Surrogate-model predictions

Within ML-estimated HSE06, Sc substituting for Hf as a nearest neighbour of the Be_i defect in monoclinic HfO2 is found to have a binding energy (positive if they attract) (Sc_Hf(-1) + Be_i(+2) → Sc_Hf–Be_i(+1)) of 0.88 eV. Within estimated HSE06, the Pt_Si-Cl_i complex in 4H-SiC (remark: shallow levels aren't counted) is found to have an energy of the 0/-1 transition above the valence band top of 1.93 eV. Within ML-estimated HSE06, a Li_Si substitution paired with N in place of one O atom in α-quartz SiO2 (remark: shallow levels aren't counted) is found to have a -3/-4 level relative to the VBM of 6.09 eV. Within ML-predicted HSE06, the nearest-neighbour pair of an interstitial O atom and Li occupying one Hf site in Hf0.5Zr0.5O2 in hafnia's polar orthorhombic form, with Hf and Zr in alternate (001) planes is found to have a fixed-charge binding energy for Li_Hf(-3) + O_i(0) → Li_Hf–O_i(-3) of 0.81 eV.